Machine-learning estimates for known or invented materials:

According to ML-HSE06+D3, AgW7Te16 (P-6m2, no. 187) has an estimated E_g of 0.0 eV.

According to ML-DFT (r2SCAN), an amorphous SiO2/HfO2 gate stack with 50% Al–50% Sc oxide dipole layer (remark: a learned potential made the glass; this method failed a lab check; the HfO2 is largely crystalline) has a threshold voltage shift of -0.02 V.